Estimated by a model fitted to DFT

Within surrogate r²SCAN+rVV10, P63/mmc AlTi4N3(0001) on P63/mcm Ti5Si3(10-10) is found to have a work of separation of 4.68 J/m². Within surrogate r²SCAN+rVV10, a Ta<sub>2</sub>AlC(0001) [P6<sub>3</sub>/mmc]/GaAs(111)B [F-43m] stack (remark: this method failed a lab check: work of separation) is found to have a work of separation of 3.47 J/m². Within surrogate r²SCAN+rVV10, a Pt<sub>2</sub>Te<sub>3</sub>(0001) [R-3m]/YRh<sub>2</sub>(111) [Fd-3m] stack is found to have a work of separation of 1.99 J/m². Within surrogate r²SCAN+rVV10, Fm-3m Co(111) on P63/mmc Ti3Al(10-10) is found to have a work of separation of 4.51 J/m². Within surrogate r²SCAN+rVV10, C2/c Cu6Sn5(100) on P42/nmc HfO2(100) (remark: this method failed a lab check: work of separation) is found to have a work of separation of 0.89 J/m². Within surrogate r²SCAN+rVV10, a Pd<sub>4</sub>S(110) [P-42<sub>1</sub>c]/Ge<sub>2</sub>As<sub>2</sub>Te<sub>5</sub>(0001) [P-3m1] stack (remark: this method failed a lab check: work of separation) is found to have a work of separation of 1.96 J/m². Within surrogate r²SCAN+rVV10, a Ni(110) [Fm-3m]/Ga<sub>2</sub>AsP(100) [P-4m2] [zincblende (110)] stack (remark: this method failed a lab check: work of separation) is found to have a work of separation of 2.92 J/m². Within surrogate r²SCAN+rVV10, a LiPd(0001) [P-6m2]/ZnSnAs<sub>2</sub>(110) [I-42d] stack (remark: this method failed a lab check: work of separation) is found to have a work of separation of 1.91 J/m². a ZrNi<sub>3</sub>(10-10) [P6<sub>3</sub>/mmc]/ZnS(100) [F-43m] stack was studied in surrogate r²SCAN+rVV10 (remark: this method failed a lab check: work of separation), where its work of separation equals 2.2 J/m². Pm-3m TmMg(100) on Fm-3m TaN(100) was studied in surrogate r²SCAN+rVV10, where its work of separation equals 2.53 J/m². Within surrogate r²SCAN+rVV10, a NbB<sub>2</sub>(11-20) [P6/mmm]/CoAl(110) [Pm-3m] stack is found to have a work of separation of 3.84 J/m². Within surrogate r²SCAN+rVV10, Immm Ti3B4(001) on Fm-3m Ag(100) is found to have a work of separation of 2.4 J/m².